Surrogate-model predictions for materials that may not exist

1. BaCl2(001) covered by CaO(100): ML-r2SCAN+rVV10 with HSE06 band edges valence offset (film less substrate) 1.5 eV
2. Li16Nb2SeN8 (space group R-3): ML-r²SCAN electron effective mass 1.2 electron masses
3. Cs2HfTe3 (space group P2): ML-HSE estimated band gap 1.5 eV
4. amorphous silicon strontium titanium oxynitride (Si0.63Sr0.25Ti0.12O1.407N0.229): ML-HSE (remark: a learned potential made the glass) estimated gap with tail states 3.8 eV
5. TlMnP3O9 (space group Pnma, orthorhombic): ML-r2SCAN+U bulk modulus 43 GPa
6. calcium aluminum phosphide Ca11AlP9 (space group Iba2, orthorhombic), (100) facet: ML-r²SCAN surface energy 0.9 J/m²
7. nickel hafnium oxide NiHfO3 (space group R-3, rhombohedral): ML-HSE static dielectric constant 14
8. amorphous Al60Zr18Ta17Mg5 oxide: ML-r2SCAN+rVV10 (remark: a learned potential made the glass) Young's modulus 139 GPa
9. sodium neodymium ruthenium oxide NaNd2RuO6 (space group P21/c, monoclinic), at 300 kelvin: ML-r²SCAN isotopically pure lattice thermal conductivity 3 W/(m K)
10. holmium indium oxide HoInO3 (space group Pnma, orthorhombic), neutral vacant O site, O-rich regime: ML-r²SCAN formation energy 4.8 eV
11. Cs2Sb4O11 (space group C2/m): ML-TASK estimated band gap 3.6 eV
12. sodium lithium antimonide NaLi2Sb (space group Fm-3m, cubic), (100) facet: ML-r²SCAN surface energy 0.5 J/m²
13. strontium beryllium antimonide Sr8Be3Sb12 (space group Pmmn, orthorhombic): ML-r2SCAN+rVV10 shear modulus 26 GPa
14. C2/c ZnSiO3(110) on I4/mmm Sr2ZnN2(001): ML-r2SCAN+rVV10 with HSE06 band edges valence offset (film less substrate) -4.3 eV
15. YSbO3 (space group R-3): ML-HSE electronic permittivity 3.7
16. scandium vanadium carbide ScV5C6 (space group C2/m, monoclinic), (131) facet: ML-BEEF-vdW, on RPBE's structures adsorption energy of H by BEEF-vdW -0.2 eV
17. titanium iron platinum oxide Ti2FePtO6 (space group Pm, monoclinic): ML-r²SCAN bulk modulus 183 GPa
18. BaTe(100) covered by Cu2CdGeTe4(001): ML-r2SCAN+rVV10 with HSE06 band edges valence offset (film less substrate) 0.6 eV
19. V2Ga5/AlN(10-10) Schottky junction: ML-r²SCAN interface energy 2.2 J/m²
20. (001) SrAg2GeS4 surface (space group I-42m, tetragonal): ML-r2SCAN+rVV10 ionization energy 5.4 eV
21. Ir-Pd-In compound IrPdIn2 (space group P4/mmm, tetragonal): ML-r²SCAN plasma frequency 6.1 eV
22. RhO2 on 3C-SiC(110): ML-r²SCAN interface energy -4.7 J/m²
23. Rb2CrO4 (space group C2): ML-r²SCAN (remark: without LO-TO splitting) highest zone-center phonon 937 cm⁻¹
24. strontium vanadium bismuth oxide Sr2VBiO6 (space group C2/m, monoclinic): ML-r2SCAN+U (remark: without LO-TO splitting) highest zone-center phonon 829 cm⁻¹
25. Ba3CaSi2Au6 (space group Imma, orthorhombic): ML-r²SCAN bulk modulus 58 GPa
26. S8H13N3O5 (space group P21, monoclinic): ML-r2SCAN+rVV10 hole mass 10 m_e
27. Be3Sn3Hg3Te4S8 (space group Imma, orthorhombic): ML-HSE estimated band gap 0.9 eV
28. film of Ag(100) on Hf2S(0001): ML-r2SCAN+rVV10 (remark: this method failed a lab check) work of separation 3.2 J/m²
29. Ga9HgTaMo5O32 (space group P2, monoclinic), temperature: 300: ML-r²SCAN mean lattice thermal conductivity with one isotope of each element at 300 K by the Boltzmann equation in r2SCAN 2.6 W/(m K)
30. TaN(100)/1L InSe: ML-r2SCAN+rVV10 unrelaxed work of separation 2.6 J/m²
31. scandium niobate (ScNbO4) (space group I41/a, tetragonal), (114) facet: ML-r²SCAN surface energy 1.1 J/m²
32. (001) orthorhombic gadolinium orthoferrite surface, from the bulk band edges: ML-HSE ionization energy 6.3 eV